Estimates from a network trained on simulations for materials that may not exist

Calculations on In₃Ga₈Al₃ (space group Immm, orthorhombic) with ML-r²SCAN yield a smallest eigenvalue of the unscreened plasma frequency tensor of 6.39 eV.

With ML-r2SCAN+rVV10, we obtain for AuSn₆Se₃S₂ (space group C2/m, monoclinic) a smallest eigenvalue of the unscreened plasma frequency tensor of 3.59 eV.

Calculations on LaPt₂Ag₄Ge (space group P4/nmm, tetragonal) with ML-r²SCAN yield a smallest eigenvalue of the unscreened plasma frequency tensor of 3.70 eV.

With ML-r²SCAN, we obtain for Ti₂MnIn (space group Fm-3m, cubic) a smallest eigenvalue of the unscreened plasma frequency tensor of 2.65 eV.

With ML-r²SCAN, we obtain for Ca₇MnCu₄Rh₄ (space group P2₁, monoclinic) a smallest eigenvalue of the unscreened plasma frequency tensor of 1.94 eV.

With ML-r²SCAN, we obtain for CaIrAgSn (space group Cmc2₁, orthorhombic) a smallest eigenvalue of the unscreened plasma frequency tensor of 2.85 eV.

Calculations on Sr₃Zn₈Au (space group R3m, rhombohedral) with ML-r²SCAN yield a smallest eigenvalue of the unscreened plasma frequency tensor of 3.81 eV.

With ML-r²SCAN, we obtain for Ca₂MgPt₃ (space group R-3m, rhombohedral) a smallest eigenvalue of the unscreened plasma frequency tensor of 4.15 eV.

Calculations on Ba₄AgMg₃ (space group Pmm2, orthorhombic) with ML-r²SCAN yield a smallest eigenvalue of the unscreened plasma frequency tensor of 1.83 eV.

Calculations on Sc₂Ni₂Li (space group Immm, orthorhombic) with ML-r²SCAN yield a smallest eigenvalue of the unscreened plasma frequency tensor of 3.06 eV.

With ML-r²SCAN, we obtain for ZrMnTlV₈S₁₂ (space group Pmma, orthorhombic) a smallest eigenvalue of the unscreened plasma frequency tensor of 0.44 eV.

Calculations on Sb2V3Ru (space group R-3m) with ML-r²SCAN yield a smallest eigenvalue of the unscreened plasma frequency tensor of 1.98 eV.